# Neural-network predictions for materials that may not exist (not first-principles results)

With ML-r2SCAN meta-GGA, we obtain for Y$_{17}$MnHf$_6$O$_{36}$ in P1, triclinic a maximum atomic magnetic moment μ$_{max}$ of 4.0 μ_B.

With ML-r²SCAN+rVV10, against HSE06's band edges, we obtain for the chlorine interstitial (Cl$_{\mathrm{i}}$) in PbPtI$_6$ in C2/c, monoclinic a min(E$_T$ − E$_V$, E$_C$ − E$_T$) for the deepest defect level of 0.77 eV.

With ML-r2SCAN meta-GGA, we obtain for Ca3Zn4Ga2 in C2/m a stiffness coefficient c$_{66}$ of 39.4 GPa.

With ML-r2SCAN meta-GGA, we obtain for Mn2FeCoNi2 in P4mm a reflectivity (650 nm) of 56.3 %.